This document contains no calculations or measurements, only machine-learned estimates of what each named method would give. Some random noise has been added.

When Be on Ge's site next to P on Si's site in zinc-blende SiGe (F-43m, an ordered alloy) is treated with ML-estimated HSE06, the pair binding energy (neutral defects, energy cost of separating the pair) is about 2.07 eV.
In the case of Nb on Ge's site next to interstitial Ag in zinc-blende SiGe (F-43m, an ordered alloy), the binding energy (positive if they attract) (between neutral defects) from ML-estimated HSE06 is about 2.3 eV.
Turning to diamond-cubic Ge containing interstitial Ni attached to the vacancy-dopant cluster Mg2V (remark: all defects neutral), the ML-estimated HSE06 interstitial trapping energy amounts to 1.9 eV.
ML-estimated HSE06 predicts the binding energy of the complex (neutral defects, energy released on pairing) for the Te-Mn pair (Te(Ge)–Mn(i)) in Ge to be about 1.0 eV.
For a system consisting of the complex formed when interstitial N joins a vacant site bordered by one Te in substitutional positions in diamond cubic silicon, the ML-estimated HSE06 trap binding energy (last interstitial only, all species neutral, positive if trapped) is 3.9 eV.
The ML-estimated HSE06 data give the neutral-interstitial binding energy for a complex of one vacancy and three Te on adjoining lattice sites in α-germanium with H at an interstitial site attached as 2.0 eV.
With the ML-estimated HSE06 functional, the binding energy E_b (neutral defects, positive means attraction) for the Sr–Ga complex (Sr(Ge)–Ga(Ge)) in diamond-cubic Ge (Fd-3m) works out to 0.8 eV.
Estimated binding energy Eb (neutral defects, isolated defects minus complex) for the titanium–strontium complex (TiSi–SrSi) in Si (silicon) (ML-estimated HSE06): about 2.5 eV.
The ML-estimated HSE06 prediction for the complex binding energy (neutral pair from neutral constituents, positive if bound) of a Hf substitutional on Si complexed with a Sb substitutional on Ge (HfSi–SbGe) in zinc-blende SiGe (compositionally ordered alloy) is about 0.4 eV.
Property: pairing energy (neutral defects, positive if bound); system: Ta on Ge's site next to interstitial W in diamond-cubic Ge (Fd-3m); ML-estimated HSE06 value: 1.5 eV.
Here the binding energy E$_b$ for neutral defects (energy released on pairing) for substitutional S paired with substitutional vanadium in diamond cubic Si (Fd$\bar{3}$m) is given by ML-estimated HSE06 as 1.77 eV.
ML-estimated HSE06 | the Ag$_\text{Ge}$-Ba$_\text{Ge}$ complex in Ge | binding energy (positive if they attract) (between neutral defects) | 1.77 eV
Property: full dissociation energy (cost of separating the cluster into a vacancy and individual dopants, all neutral); system: the vacancy-dopant cluster N3ZnV in diamond-cubic germanium (Fd$\bar{3}$m); ML-estimated HSE06 value: 6.03 eV.
Note on an Al interstitial complexed with a Mo interstitial in diamond cubic silicon: binding energy E_b (neutral defects, positive if bound) with ML-estimated HSE06 is 1.2 eV.
We consider the Na-Pd pair (Na<sub>i</sub>–Pd<sub>i</sub>) in zinc-blende SiGe (#216, ordered arrangement of the alloy atoms), for which the ML-estimated HSE06 binding energy of the complex (neutral defects, energy released on pairing) is about 1.07 eV.
For reference, the ML-estimated HSE06 pairing energy (positive means attraction) for neutral pair from neutral constituents for chromium at the silicon position adjacent to an interstitial zinc atom in zinc-blende Si0.5Ge0.5 (F-43m, No. 216, an ordered alloy) is 1.95 eV.
The table lists the ML-estimated HSE06 association energy for neutral pair from neutral constituents (> 0 is attractive) for Ru on Si's site next to Sc on Si's site in zinc-blende SiGe (F-43m, an ordered alloy) as about 0.5 eV.
